1. Ag2Cu4Ni10Y (#38): ML-DFT (r2SCAN) shear modulus 65 GPa